ML estimates for materials that may not exist (not calculations):

CaSc2Cr2Bi2P2 (P6/mmm, hexagonal) / ML-r2SCAN / estimated band gap 0.00 eV
Mg7O6Se (P63, hexagonal) / ML-r2SCAN / estimated band gap 3.23 eV
Mn2AlInCo2O9 (P-1, triclinic) / ML-r2SCAN+U+rVV10 / estimated band gap 1.31 eV
SrNb2AgGe9 (Cm, monoclinic) / ML-r2SCAN / estimated band gap 0.00 eV